Within ML-r²SCAN, Ru3Ta/a-SiO2 (remark: a learned potential made the glass) is found to have a unrelaxed work of separation of 1.2 J/m².
Within ML-r²SCAN+rVV10, a (0001)-oriented Ra3SrO4 surface (P63/mmc, #194) (from the bulk band edges) is found to have an ionization potential of 2.9 eV.
YAl9La3 (Pmmm) was studied in ML-r²SCAN, where its shear modulus equals 51 GPa.
indium(101)/cubic carbon(100) was studied in ML-r²SCAN+rVV10 (remark: this method failed a lab check), where its work of separation equals 2.6 J/m².
the trigonal silica(10-10)/Mg4Ta2O9(0001) interface was studied in ML-r²SCAN+rVV10 with HSE06 band edges, where its valence offset (film less substrate) equals -0.4 eV.
Within ML-HSE06, Y on Ca's site in Ca2OTe (P4/nmm) (remark: further charges may be stable) is found to have a transition level above valence band (+1/0) of 2.7 eV.
Within ML-r²SCAN, Cu2Li3HfS8 (P-4m2, #115) (remark: without LO-TO splitting) is found to have a top optical phonon of 461 cm⁻¹.
Within ML-RPBE, a (201)-oriented Mn2Ni5Sn4Te9 surface (C2, #5) is found to have an adsorption energy of H by RPBE of 0.0 eV.
Mn3PtN (Pm-3m) was studied in ML-r²SCAN, where its mean linear thermal expansion at 300 K equals 11 ppm/K.
Fm-3m KCl(110) on F-43m SiSn(110) was studied in ML-r²SCAN+rVV10 (remark: this method failed a lab check), where its work of separation equals 0.4 J/m².
Within an ML model of a learned potential, a-Ge9S59Sb24Si8 is found to have a density of 3.2 g/cm³.
a-Al12Co45Ge8Si35 was studied in ML-r²SCAN with HSE06's shift (remark: a learned potential made the glass; this method failed a lab check), where its predicted Tauc gap equals 2.9 eV.
Within ML-r²SCAN+rVV10, RbNb6Ca8 (P-3, #147) is found to have a shear modulus of 11 GPa.
Within ML-r²SCAN+rVV10, HfSbS3 (P-421m, #113) is found to have an energy of formation of -1.1 eV per atom.
Cs2GeSbSe4I (P21) was studied in ML-HSE06, where its predicted band gap equals 2.4 eV.
Si3H9AlCl3P (P21/m) was studied in ML-r²SCAN+rVV10, where its mean electron mass equals 1.1 electron masses.
Within ML-r²SCAN+rVV10 with HSE06 band edges, the lanthanum yttrium oxide (100)/SiC2N4(100) interface is found to have a valence offset (film less substrate) of -0.1 eV.
The (100) surface of SiMn4Sn8 (I4/mmm) was studied in ML-r²SCAN, where its adsorption energy of O by r2SCAN equals -0.6 eV.
Within ML-HSE06, a (100)-oriented Mg2Be3SeS4 surface (I-4m2, #119) (from the bulk band edges) is found to have an ionization potential of 6.6 eV.
copper(I) bromide (110) contacted by rhenium(10-11) was studied in ML-r²SCAN+rVV10 with HSE06 band edges (remark: this method failed a lab check), where its electron barrier equals 1.1 eV.
Within ML-r²SCAN+rVV10 with HSE06 band edges, a bismuth(0001) contact to single-layer hafnium disulfide (remark: this method failed a lab check) is found to have an electron barrier of 0.2 eV.
Within ML-DD-RSH-CAM, a missing sulfur atom (V_S) in ordered AgInTe1.5S0.5 (C2, #5) (remark: further charges may be stable) is found to have a transition level above valence band (0/-1) of 1.2 eV.
Within ML-r²SCAN+U, MnZr(AsO4)2 (P2, #3) is found to have a mean electron mass of 0.6 electron masses.
Within ML-r²SCAN+rVV10, CoAs2S5 (Cmcm) is found to have a predicted band gap of 0.0 eV.